1. hafnium oxide Hf4O3 in R-3m: ML-r2SCAN+rVV10 L* (CIELAB colour) 75.4
2. DyCrO4 in I4122: ML-r2SCAN+U F_vib(1000 K) -223 meV/atom